Neural-network predictions (not simulated directly).

According to ML-r2SCAN meta-GGA, Ir4B [Cmcm] has an imaginary part of the interband dielectric function at 5 eV of 8.9.
At the ML-r2SCAN+U level, NaMnBr3 [Pm-3m] shows a net spin moment of 0.000 μB per atom.